Estimates for ideal, clean interfaces

We ran estimated r²SCAN+rVV10 on the YPd3(111)/Be(10-10) interface and found that its W_sep is 3.37 J m-2.

When Ibam Ba2ZnSb2(110) on I-42d AgInS2(101) is calculated with estimated r²SCAN+rVV10, the W_sep is 0.9 J m-2.

When Sr-terminated cubic perovskite-structured SrVO3(001) covered by Al3Sc(111) is calculated with estimated r²SCAN+rVV10 (remark: this method has passed no lab check, and failed one on pairs that react), the W_sep is 0.91 J m-2.

We ran estimated r²SCAN+rVV10 on the NbGa3(112)/MgO2H2(0001) interface (remark: this method failed a lab check: work of separation) and found that its W_sep is 0.35 J m-2.